Neural-network predictions for possibly hypothetical materials.

ML-r²SCAN+rVV10 with HSE06 band edges predicts that germanium-site vanadium in orthorhombic BaGeS$_{3}$ (Pnma) (remark: further charges may be stable) has a transition level above valence band (0/-1) of 1.9 eV.

ML-DD-RSH-CAM gives a silver-on-zinc antisite in orthorhombic AgZnVO$_{4}$ (silver zinc vanadium oxide) (Pnma) (remark: further charges may be stable) a transition level above valence band (0/-1) of 1.6 eV.

ML-HSE06 hybrid DFT gives selenium-site phosphorus in orthorhombic CaYCuTeSe$_{2}$ (Cmcm) (remark: further charges may be stable) a transition level above valence band (0/-1) of 0.1 eV.

ML-r²SCAN with HSE06 band edges predicts that Si on B's site in PrBO3 (Pnma) (remark: further charges may be stable; 4f levels left out) has a transition level above valence band (0/-1) of 3.8 eV.

ML-PBE0 predicts that a tungsten-on-scandium antisite in triclinic CuScW$_{2}$O$_{8}$ (copper scandium tungsten oxide) (P$\bar{1}$) (remark: further charges may be stable) has a transition level above valence band (0/-1) of 2.2 eV.

ML-r²SCAN with HSE06 band edges predicts that sulfur-site nitrogen in orthorhombic Ag$_{3}$BiSb$_{2}$S$_{6}$ (Ibam) (remark: further charges may be stable) has a transition level above valence band (0/-1) of 0.0 eV.

ML-HSE06 hybrid DFT predicts that the germanium vacancy in monoclinic Cu$_{2}$ZnGeTeS$_{3}$ (Cm) (remark: further charges may be stable) has a transition level above valence band (0/-1) of 0.7 eV.

ML-HSE06 hybrid DFT predicts that tellurium-site silicon in tetragonal AgZn$_{2}$AlTe$_{4}$ (silver zinc aluminum telluride) (I$\bar{4}$2m) (remark: further charges may be stable) has a transition level above valence band (0/-1) of 0.6 eV.

ML-r²SCAN+rVV10 with HSE06 band edges predicts that selenium-site nitrogen in cubic CaSe (calcium selenide) (Fm$\bar{3}$m) (remark: further charges may be stable) has a transition level above valence band (0/-1) of 0.9 eV.

ML-r²SCAN with HSE06 band edges predicts that indium-site magnesium in triclinic CuZn$_{3}$InS$_{5}$ (copper zinc indium sulfide) (P1) (remark: further charges may be stable) has a transition level above valence band (0/-1) of 0.2 eV.

ML-r²SCAN with HSE06 band edges gives the lithium vacancy in tetragonal LiHg$_{2}$GaAs$_{4}$ (lithium mercury gallium arsenide) (I$\bar{4}$) (remark: further charges may be stable) a transition level above valence band (0/-1) of 0.0 eV.

ML-HSE06 hybrid DFT gives Cl on Se's site in Bi2MgSe4 (P4122) (remark: further charges may be stable) a transition level above valence band (0/-1) of 1.5 eV.

ML-r²SCAN with HSE06 band edges predicts that gallium-site magnesium in cubic GaAs (gallium arsenide) (F$\bar{4}$3m) (remark: further charges may be stable) has a transition level above valence band (0/-1) of 0.0 eV.

ML-r²SCAN with HSE06 band edges gives the sodium vacancy in cubic Na$_{2}$PtN$_{6}$ (sodium platinum nitride) (Fm$\bar{3}$m) (remark: further charges may be stable) a transition level above valence band (0/-1) of 0.6 eV.

ML-r²SCAN with HSE06 band edges predicts that N on O's site in Mg2Mo3O8 (P63mc) (remark: further charges may be stable) has a transition level above valence band (0/-1) of 1.2 eV.

ML-r²SCAN+rVV10 with HSE06 band edges predicts that the boron vacancy in triclinic CsSi$_{3}$BP$_{4}$ (P1) (remark: further charges may be stable) has a transition level above valence band (0/-1) of 1.1 eV.

ML-r²SCAN+rVV10 with HSE06 band edges predicts that antimony-site strontium in monoclinic Na$_{3}$Ce$_{3}$Sb$_{2}$S$_{10}$ (Cm) (remark: further charges may be stable) has a transition level above valence band (0/-1) of 0.8 eV.

ML-r²SCAN with HSE06 band edges predicts that phosphorus-site boron in triclinic MnP$_{4}$ (manganese tetraphosphide) (P$\bar{1}$) (remark: further charges may be stable) has a transition level above valence band (0/-1) of 0.5 eV.

ML-DD-RSH-CAM predicts that N on S's site in As2S3 (P21/c) (remark: further charges may be stable) has a transition level above valence band (0/-1) of 1.1 eV.

ML-r²SCAN+rVV10 with HSE06 band edges predicts that antimony-site carbon in monoclinic ordered AlSb$_{0.5}$P$_{0.5}$ (C2/m) (remark: further charges may be stable) has a transition level above valence band (0/-1) of 0.1 eV.

ML-DD-RSH-CAM gives the oxygen vacancy in rhombohedral Sr$_{6}$YAl(BO$_{3}$)$_{6}$ (R$\bar{3}$) (remark: further charges may be stable) a transition level above valence band (0/-1) of 7.8 eV.

ML-HSE06 hybrid DFT gives germanium-site aluminum in monoclinic SrGa$_{2}$Ge$_{2}$O$_{8}$ (P2$_{1}$/c) (remark: further charges may be stable) a transition level above valence band (0/-1) of 1.4 eV.

ML-HSE06 hybrid DFT gives phosphorus-site oxygen in orthorhombic Sr$_{3}$P$_{4}$ (strontium phosphide) (Fdd2) (remark: further charges may be stable) a transition level above valence band (0/-1) of 0.8 eV.

ML-r²SCAN+rVV10 with HSE06 band edges gives selenium-site nitrogen in orthorhombic Ge$_{4}$Se$_{9}$ (Pca2$_{1}$) (remark: further charges may be stable) a transition level above valence band (0/-1) of 1.0 eV.